Surrogate-model predictions

{"formula": "I4/mmm Sr₂TiO₄(110)/Pmc2₁ ScAlN₂(110) [wurtzite (10-10)] interface", "xc": "estimated r2SCAN+rVV10", "work of separation W_sep [J/m2]": 1.7}
{"formula": "R3̄m PtTe(0001)/P3̄m1 Pr₂O₂S(0001) interface", "xc": "estimated r2SCAN+rVV10", "remark": "this method failed a lab check: work of separation", "work of separation W_sep [J/m2]": 0.7}
{"formula": "P2₁/c Ba₃As₁₄(010)/P3̄m1 Ba₃MgNb₂O₉(112̄0) interface", "xc": "estimated r2SCAN+rVV10", "work of separation W_sep [J/m2]": 0.95}
{"formula": "I4/mcm V₅Si₃(101)/Pm3̄m LaZn(111) interface", "xc": "estimated r2SCAN+rVV10", "work of separation W_sep [J/m2]": 2.87}
{"formula": "Fd3̄m LaRu₂(110)/R3̄ ZnSnF₆(011̄2) interface", "xc": "estimated r2SCAN+rVV10", "remark": "this method failed a lab check: work of separation", "work of separation W_sep [J/m2]": 2.29}
{"formula": "Pnma NiGe(101)/Cmcm ScSi(111) interface", "xc": "estimated r2SCAN+rVV10", "work of separation W_sep [J/m2]": 2.91}
{"formula": "P4/mmm SrNb₄O₆(001)/Im3̄m Ir₃Ge₇(110) interface", "xc": "estimated r2SCAN+rVV10", "work of separation W_sep [J/m2]": 1.43}
{"formula": "Immm Ti3B4(001) on P4/mbm V3B2(110)", "xc": "estimated r2SCAN+rVV10", "work of separation W_sep [J/m2]": 4.02}
{"formula": "Pnma SrRuO₃(010)/I4/mmm ZrAl₃(001) interface", "xc": "estimated r2SCAN+rVV10", "work of separation W_sep [J/m2]": 4.82}
{"formula": "P6₃/mmc CuS(0001)/Fm3̄m LaSb(100) interface", "xc": "estimated r2SCAN+rVV10", "work of separation W_sep [J/m2]": 1.29}
{"formula": "C2/m Pt₃Si(101̄)/Im3̄m Nb(110) interface", "xc": "estimated r2SCAN+rVV10", "work of separation W_sep [J/m2]": 4.58}
{"formula": "Pmmn Cu₃Al(021)/P4/nmm AcOBr(001) interface", "xc": "estimated r2SCAN+rVV10", "remark": "this method failed a lab check: work of separation", "work of separation W_sep [J/m2]": 0.31}